Estimates, from a fitted model

# ML-estimated formation enthalpy [eV/atom]; ML-estimated indentation hardness [GPa]; ML-estimated bulk modulus B [GPa]; ML-estimated melting temperature [K]; ML-estimated room-temperature thermal conductivity [W/(m K)]
Mn3N1.56C0.39 is -0.36 10.2 155 1600 12
Y₅Rh₄ is -0.75 3.48 91 1500 24
Si₂Bi₂S₂ is -0.35 1.85 28.5 890 3.0
triclinic Hg₇BiCl₅O₆ (P-1) is -0.74 1.09 53 840 0.55
Lu₂Ni₂Al is -0.57 7.3 97 1400 23
La5Bi3 is -0.97 2.01 54 2000 2.4
H₂Cl is -0.34 0.53 4.58 140 3.1
ScH₄ is -0.40 4.62 60 920 17
Nb0.1Mo0.9 is -0.05 3.93 255 2700 100
NbCu₂ is -0.03 4.63 170 1400 56
OIr₂ is -0.07 7.6 288 1900 43
ScS₂₂ is -0.20 0.90 10.4 440 2.0
Rb3Sr2ScO7 is -2.32 2.96 58 1400 1.3
SmNdO₃ is -3.77 6.9 143 2500 2.1
CsTaO₃ is -2.87 4.96 65 1700 3.2
LiAg₂O₂ is -0.72 2.40 79 1000 2.1